Estimated by a model fitted to DFT

surrogate HSE06 predicts that Hf on Si's site next to Zr on Si's site in beta-Si3N4 in P63/m (remark: shallow levels aren't counted) has a charge-state transition level (+/0) referenced to the VBM of 0.04 eV. surrogate HSE06 gives a defect pair of a boron dopant on a zirconium site and a magnesium dopant on a zirconium site in HfO$_{4}$Zr in Pc (ordered alloy) (remark: shallow levels aren't counted) a charge-state transition level (0/−) referenced to the VBM of 1.29 eV. estimated HSE06 gives In on Hf's site next to a vacancy of Hf in monoclinic HfO2 in P21/c (remark: shallow levels aren't counted) a charge-state transition level (−/3−) referenced to the VBM of 2.12 eV. surrogate HSE06 gives Cd on Si's site next to P on Si's site in HfSiO4 in I41/amd (remark: shallow levels aren't counted) a charge-state transition level (2+/+) referenced to the VBM of 0.29 eV. estimated HSE06 predicts that interstitial C next to interstitial H in monoclinic ZrO2 in P21/c (remark: shallow levels aren't counted) has a charge-state transition level (−/3−) referenced to the VBM of 4.71 eV. estimated HSE06 predicts that a defect pair of a sulfur dopant on a silicon site and fluorine at an interstitial site in 4H-CSi (remark: shallow levels aren't counted) has a charge-state transition level (+/0) referenced to the VBM of 2.35 eV. ML-HSE06 predicts that a defect pair of substitutional palladium and oxygen at an interstitial site in diamond-cubic Ge in Fd-3m (remark: shallow levels aren't counted) has a charge-state transition level (0/−) referenced to the VBM of 0.46 eV. surrogate HSE06 gives a defect pair of a phosphorus dopant on an oxygen site and the aluminum vacancy in corundum (Al$_{2}$O$_{3}$) (remark: shallow levels aren't counted) a charge-state transition level (2−/3−) referenced to the VBM of 4.3 eV. ML-HSE06 predicts that a defect pair of a beryllium dopant on an aluminum site and a chlorine dopant on a nitrogen site in wurtzite AlN in P6$_{3}$mc (remark: shallow levels aren't counted) has a charge-state transition level (+/−) referenced to the VBM of 5.32 eV. ML-predicted HSE06 gives a defect pair of a rhenium dopant on a tin site and a sulfur dopant on an oxygen site in tetragonal OSn (remark: shallow levels aren't counted) a charge-state transition level (3+/2+) referenced to the VBM of 0.18 eV. ML-estimated HSE06 predicts that a defect pair of a strontium dopant on a scandium site and hydrogen at an interstitial site in C-type O$_{3}$Sc$_{2}$ (remark: shallow levels aren't counted) has a charge-state transition level (0/2−) referenced to the VBM of 4.04 eV. estimated HSE06 predicts that vanadium (V, which isn't a vacancy) on Ge's site next to interstitial Mn in zinc-blende SiGe in F-43m (an ordered alloy) (remark: shallow levels aren't counted) has a charge-state transition level (2+/+) referenced to the VBM of 0.19 eV.